# Values estimated by a neural network for materials that may not exist (not simulated directly)

Q: What does ML-r2SCAN give for a (111) slab of K2ZnSnO4 in C2/m?
A: The ionization potential is 4.1 eV.